A fitted model's guesses for known or invented materials.

Crystal, Space group, Case, Functional, Remark, Result
tetragonal LaBiRuO5, P4/nmm, (102) face, ML-r²SCAN+rVV10, -, surface energy 1.0 J m⁻²
hexagonal ScRh3B4, P6_3/m, -, ML-r2SCAN, -, formation enthalpy -0.6 eV atom⁻¹
amorphous Se53Ti19Zr16Ta12 oxide, -, -, ML-r²SCAN+rVV10, a learned potential made the glass, Young's modulus 60 GPa
monoclinic YScO2Te, P2_1/m, -, ML-r²SCAN and HSE06, -, total (electronic + ionic) dielectric constant 17
trigonal AcH2I, P-3m1, -, ML-HSE06, -, estimated VBM–CBM gap 3.6 eV
melt-quenched amorphous Te46In37Ge10Si7, -, -, ML-r²SCAN with HSE06's shift, a learned potential made the glass; this method failed a lab check, estimated Tauc optical gap 0.6 eV
tetragonal InVCo2Sb2, I-42d, -, ML-r2SCAN, -, bulk elastic modulus 128 GPa
cobalt aluminide/a-SiO2 interface, -, -, ML-r2SCAN, a learned potential made the glass; this method failed a lab check, effective work function of the metal on the dielectric 4.0 eV